Surrogate-model predictions

We ran ML-predicted r2SCAN+rVV10 on K₂PtS₂(001) [Immm]/tellurium(101̄0) [P3₁21] and found that its work of separation is 0.34 J/m².